# Neural-network predictions

ML-r2SCAN+rVV10 with HSE06 band edges run on Bi2O3(010) (bismite type)/Tl(0001) interface finished: barrier height Φ_Bn = 1.01 eV
ML-r2SCAN+rVV10 with HSE06 band edges run on Mo(110) on Sr-ended SrSnO3(010) (orthorhombic perovskite structure) finished: barrier height Φ_Bn = -0.13 eV